README: all listed values are machine-learned estimates of what the stated method would give and should not be cited as calculations or measurements. Some random noise has been added.

If you need the segregation energy (best interface site versus semiconductor bulk, negative values favour pile-up) for the Mg/Si(111) heterointerface hosting an interstitial Nb atom (remark: an idealized interface), ML-predicted r2SCAN gives -0.5 eV.
For a single Sb atom replacing Ge in the interfacial region of Mo3Si/Ge(111) (remark: an idealized interface), the segregation energy (dopant energy at the best interface site minus that inside the semiconductor) at the ML-predicted r2SCAN level of theory is -1.08 eV.
With ML-predicted r2SCAN, the segregation energy (minimum dopant energy over interface sites minus its energy within the semiconductor) for a single Be atom replacing Ge placed at the PdCu-on-Ge(001) interface (remark: an idealized interface) is about -0.88 eV.
Evaluating the segregation energy (dopant energy at the best interface site minus that inside the semiconductor) for the RhGe/Si(001) heterointerface hosting substitutional Be on the Si site (remark: an idealized interface) with ML-predicted r2SCAN gives about -1.3 eV.
As for an extra Li atom between lattice sites at the interface of Sc (hcp) on SiGe(110) (remark: an idealized interface), the segregation energy (final minus initial energy as the dopant leaves the semiconductor interior for the best interface site) with ML-predicted r2SCAN comes out at about -1.0 eV.
Within the ML-predicted r2SCAN approximation, the segregation energy per atom (most stable interface position minus a position inside the semiconductor) for Y on Si(110) with Ag at an interstitial site at the interface (remark: an idealized interface) takes the value about -3.2 eV.
For a system consisting of F at an interstitial site at the boundary between Si(001) and a film of La3In (remark: an idealized interface), the ML-predicted r2SCAN interface segregation energy (referenced to the dopant inside the semiconductor, negative if the best interface site attracts it) is -4.2 eV.
In ML-predicted r2SCAN, the interfacial dopant segregation energy associated with an interstitial Mo atom located at the Si(001)/PdAs2 boundary (remark: an idealized interface) is -1.5 eV.
Evaluating the best-site segregation energy (interface minus semiconductor interior) for Mg substituting for Si located at the SiGe(001)/Ti2In5 boundary (remark: an idealized interface) with ML-predicted r2SCAN gives -1.7 eV.
We consider an extra Mo atom between lattice sites at an interface site in the PtSn/Si(111) stack (remark: an idealized interface), for which the ML-predicted r2SCAN segregation energy (negative when the best interface site is more stable than a site inside the semiconductor) is -1.5 eV.
The value we adopt for the ML-predicted r2SCAN segregation energy (negative when the best interface site is more stable than a site inside the semiconductor) of the Be_Si substitutional defect where Pt3Si meets SiGe(001) (remark: an idealized interface) is -1.1 eV.
The table lists the ML-predicted r2SCAN segregation energy (negative when the best interface site is more stable than a site inside the semiconductor) for the Zn_Si substitutional defect in the interfacial region of Ti2Pd (relaxed from COD 1522585)/Si(110) (remark: an idealized interface) as -2.5 eV.
Our ML-predicted r2SCAN estimate of the best-site segregation energy for Te on the Ge sublattice at the interface between Zr2Si (relaxed from COD 2310931) and Ge(001) (remark: an idealized interface) is -2.8 eV.
Modelling the As_Ge substitutional defect at the interface between TaN (rock salt) and Ge(111) (remark: an idealized interface) with ML-predicted r2SCAN, one finds that the segregation energy per atom (most stable interface position minus a position inside the semiconductor) is -1.1 eV.
ML-predicted r2SCAN predicts the bulk-to-interface transfer energy (dopant energy at the best interface site minus that in the semiconductor) for one Al atom in place of a host Si atom at the boundary between SiGe(110) and a film of C49-TiSi2 (C49) (remark: an idealized interface) to be -0.30 eV.
Our ML-predicted r2SCAN estimate of the energy of segregation (dopant at the optimal interface site minus dopant in the semiconductor) for a single Li interstitial at the plane of contact between NbPd3 and Ge(001) (remark: an idealized interface) is -0.9 eV.
